ML estimates for real and hypothetical materials.

ML-r²SCAN gives hexagonal Ga5C3P [P63mc] an orientation-averaged linear expansion coefficient α(300 K) of 6.4 ×10⁻⁶ K⁻¹.